The numbers that follow are not calculations or measurements: all are machine-learned estimates of what the specified method would give. Some random noise has been added.

We consider an extra vanadium atom between lattice sites at the interface of Ta2C (relaxed from COD 8101059) on Si(001) (remark: an idealized interface), for which the ML-DFT (r2SCAN) segregation energy (minimum dopant energy over interface sites minus its energy within the semiconductor) is -3.4 eV.
For the solute segregation energy (energy with the dopant at its preferred interface site less that with it in the semiconductor) of substitutional tin in the interfacial region of Sr/Si(001) (remark: an idealized interface), ML-DFT (r2SCAN) yields -0.95 eV.
For the tungsten interstitial sitting between the WP2 film and the Si(111) surface (remark: an idealized interface), we find the ML-DFT (r2SCAN) solute segregation energy (energy with the dopant at its preferred interface site less that with it in the semiconductor) to be -3.24 eV.
According to ML-DFT (r2SCAN), the interfacial dopant segregation energy for substitutional boron at the boundary between Ge(001) and a film of Mg (remark: an idealized interface) equals -0.5 eV.
The value we adopt for the ML-DFT (r2SCAN) solute segregation energy (energy with the dopant at its preferred interface site less that with it in the semiconductor) of interstitial oxygen at the interface of ZrSi2 (C49) on Ge(111) (remark: an idealized interface) is -2.07 eV.
With the ML-DFT (r2SCAN) functional, the energy of segregation (dopant at the optimal interface site minus dopant in the semiconductor) for the Zr_i defect at the buried interface of VIr3-covered SiGe(110) (remark: an idealized interface) works out to -2.04 eV.
